Estimates, from a fitted model

# ML-estimated lattice constant c [angstroms]; ML-estimated enthalpy of formation [eV/at.]; ML-estimated melting point T_m [K]; ML-estimated Debye temperature [K]
SrBiRuO [P4/nmm] | 10.9, -1.36, 1449, 209
Ta2W2O11 [R-3m] | 14.0, -2.55, 1551, 267
tetragonal HoSbTi [I4/mmm] | 12.8, -0.85, 2079, 247
tetragonal Ca$_{2}$CuMnO$_{3}$S [P4/nmm] | 14.8, -2.25, 1689, 418
PrMg2Pd [I4mm, no. 107] | 6.4, -0.55, 1111, 227
tetragonal GaSi$_{2}$W$_{2}$ [P4/mbm] | 6.4, -0.21, 1854, 426
Ru8Co [I4/mmm] | 5.0, 0.04, 2211, 516
Eu2InGe3 [P63/mmc] | 8.6, -0.65, 1194, 212